Machine-learning estimates, not calculations

With ML-estimated HSE06 hybrid DFT, we obtain for Pt on Ge's site next to a vacancy of Si in zinc-blende SiGe in F-43m (an ordered alloy) (remark: shallow levels aren't counted) a transition level above valence band (-1/-2) of 0.62 eV.
Calculations on the O_C–Cu_i complex in 4H-SiC with ML-HSE06 hybrid DFT (remark: shallow levels aren't counted) yield a transition level above valence band (0/-1) of 3.03 eV.